Machine-learning estimates, not calculations

Y(0001)/B-terminated AlB₂(0001) stack by surrogate r2SCAN+rVV10 (remark: this method has passed no lab check, and failed one on pairs that react) → ideal work of separation 4.3 J m-2
Al(111)/Ta₂C(01−11) stack by surrogate r2SCAN+rVV10 (remark: this method has passed no lab check, and failed one on pairs that react) → ideal work of separation 3.03 J m-2
tetragonal AlInAs₂(100) [zincblende (110)]/cubic LaP(100) interface by surrogate r2SCAN+rVV10 → ideal work of separation 0.82 J m-2
cubic Co₂MnSi(111)/monoclinic PbTi₃O₇(101) interface by surrogate r2SCAN+rVV10 (remark: this method failed a lab check: work of separation) → ideal work of separation 1.7 J m-2
Pm-3m BaZrO3(100) on P-62m CaAgP(10-10) by surrogate r2SCAN+rVV10 → ideal work of separation 1.57 J m-2
tetragonal Ta₂B(101)/cubic ZrO₂(111) interface by surrogate r2SCAN+rVV10 (remark: this method failed a lab check: work of separation) → ideal work of separation 2.18 J m-2
cubic Ba₃SnO(110)/rhombohedral Ti₈C₅(0001) interface by surrogate r2SCAN+rVV10 → ideal work of separation 1.12 J m-2
rhombohedral CuAlO₂(01-12)/tetragonal AlGaAs₂(100) [zincblende (110)] interface by surrogate r2SCAN+rVV10 → ideal work of separation 0.7 J m-2
trigonal CaMg₂N₂(10-11)/rhombohedral NaLuS₂(10-14) interface by surrogate r2SCAN+rVV10 → ideal work of separation 0.73 J m-2
tetragonal AlInAs₂(001) [zincblende (100)]/rhombohedral BaTiO₃(11-20) interface by surrogate r2SCAN+rVV10 → ideal work of separation 0.77 J m-2
Pnnm OsP2(010) on Pna21 ZnCl2(110) by surrogate r2SCAN+rVV10 → ideal work of separation 0.81 J m-2
tetragonal Ir₃Si(001)/hexagonal Zn(0001) interface by surrogate r2SCAN+rVV10 → ideal work of separation 3.65 J m-2